Estimated by a model fitted to DFT

2H-WSe2 (P63/mmc), F replacing a Se atom paired with Zn on the W site by ML-predicted HSE06 -> binding energy of the complex formed via F_Se(+1) + Zn_W(-2) → F_Se–Zn_W(-1) 1.83 eV
β-Ga2O3, Cl substituting for O with the Mn interstitial as its nearest neighbour by ML-predicted HSE06 -> binding energy with the Fermi level at the host's own trapped hole's level -1.28 eV